These calculated values have been blurred a little, so none is exact

alpha-quartz GeO$_2$ (space group P3$_1$21), Y–Y complex (Y$_{Ge}$–Y$_{Ge}$) / approximate hybrid DFT (HSE06) (remark: Y_Ge can rearrange into a lower defect) / E$_{bind}$ (neutral pair from neutral constituents, positive means attraction): 2.81 eV
low quartz (SiO$_2$), Mg–Sn complex (Mg$_{Si}$–Sn$_{Si}$) / approximate hybrid DFT (HSE06) (remark: the host may rearrange around Mg_Si–Sn_Si(+2); the host may rearrange around Mg_Si(+1); a lower state of Mg_Si(+1) may be missing) / E$_{bind}$ ((Mg$_{Si}$–Sn$_{Si}$)$^{••}$ from Mg$_{Si}^{•}$ + Sn$_{Si}^{×}$ + h⁺, positive means attraction): 1.44 eV
diamond cubic Si, Sn–Si complex (Sn$_{Si}$–Si$_{i}$) / approximate hybrid DFT (HSE06) / E$_{bind}$ (Fermi energy at the conduction band edge, positive means attraction): -0.06 eV
baddeleyite (ZrO$_2$), Y–Y complex (Y$_{Zr}$–Y$_{Zr}$) / approximate hybrid DFT (HSE06) / E$_{bind}$ (Fermi energy at mid-gap, positive means attraction): -0.23 eV